Task: estimate the ML-r2SCAN meta-GGA result for a ReNi/Al$_{2}$O$_{3}$ stack (remark: a learned potential made the glass; this method failed a lab check).
Answer: effective work function 4.4 eV

Q: What does an ML model of a dielectric-dependent hybrid + SOC give for KNbO3/CaTiO3 on PbSnO3(001) (remark: this method failed a lab check)?
A: The hole barrier from the first layer into the second is 0.1 eV.

Q: What does ML-r²SCAN+D3 give for amorphous Te-Ge-As (21 at.% Ge and 15 at.% As, balance Te) (remark: a learned potential made the glass)?
A: The formation energy is 0.1 eV/atom.

Q: What does an ML model of the study of adsorption in HSE06 (starting from r²SCAN's structures) give for the (111) surface plane of V$_{2}$Ru$_{5}$Si (Pbam)?
A: The adsorption energy of OH by HSE06 is -1.2 eV.

Task: estimate the ML-r2SCAN meta-GGA result for amorphous Mg-Hf-Ge-O (cation ratio Mg:Hf:Ge = 47:43:10) (remark: a learned potential made the glass).
Answer: static dielectric constant 14

Task: estimate the ML-r2SCAN meta-GGA result for Ru15OSi16 (Fm-3m).
Answer: estimated band gap 0.0 eV

Q: What does ML-r²SCAN with HSE06 band edges give for a H interstitial ($\mathrm{H_{i}}$) in Cu$_{2}$CdGeTe$_{2}$S$_{2}$ (C2) (remark: further charges may be stable)?
A: The transition level above valence band (+1/0) is 0.9 eV.

Task: estimate the ML-r²SCAN+rVV10 with HSE06 band edges result for 1L-BiOBr/ZrSiSe (remark: this method failed a lab check).
Answer: electron barrier 0.1 eV

Task: estimate the ML-HSE06 hybrid DFT result for TbIrH$_{3}$ (Cmcm) (remark: 4f levels left out).
Answer: estimated band gap 0.0 eV

Q: What does ML-HSE06 hybrid DFT give for LiCaNbO$_{4}$ (Cmcm)?
A: The electronic permittivity is 3.1.

Task: estimate the ML-r2SCAN meta-GGA result for MoNi on amorphous SiO2 (remark: a learned potential made the glass; this method failed a lab check).
Answer: effective work function 4.3 eV

Q: What does ML-r2SCAN meta-GGA give for amorphous Nb40Ta29Zn18W13 oxide (remark: a learned potential made the glass)?
A: The static dielectric constant is 18.